{"formula": "Ba2MgAs2", "sg": "Ibam", "case": "(010) surface", "xc": "ML-r2SCAN+rVV10", "IP [eV]": 2.86}
{"formula": "K7H14C14NO6", "sg": "P2_1, no. 4", "xc": "ML-r2SCAN+rVV10", "conduction-band effective mass [m_0]": 4.8}
{"formula": "BaSr2Pd9", "sg": "R-3m, no. 166", "xc": "ML-r2SCAN+rVV10", "ΔHf [eV per atom]": -0.52}
{"formula": "a-S-Si-Se (13 at.% Si and 6 at.% Se, balance S)", "xc": "ML-r2SCAN with HSE06's shift", "remark": "a learned potential made the glass; this method failed a lab check", "predicted Tauc band gap [eV]": 2.36}
{"formula": "a-Zr16.3Si12.6La7.2O54.3N9.6", "xc": "ML-r2SCAN with HSE06's shift", "remark": "a learned potential made the glass; this method failed a lab check", "predicted Tauc band gap [eV]": 4.26}
{"formula": "BaBi4O8", "sg": "R-3m", "xc": "ML-r2SCAN+U", "direction-averaged coefficient of linear thermal expansion (CLTE) at 300 K [10⁻⁶/K]": 10.8}
{"formula": "Zr2Ir4ZnGe3", "sg": "F-43m, no. 216", "case": "(100)-oriented surface", "xc": "ML-r2SCAN", "surface energy γ [J m-2]": 1.70}
{"formula": "Ni3Te4", "sg": "R-3, no. 148", "case": "(10-11)-oriented surface", "xc": "ML-RPBE", "C adsorption energy (RPBE) [eV]": 4.13}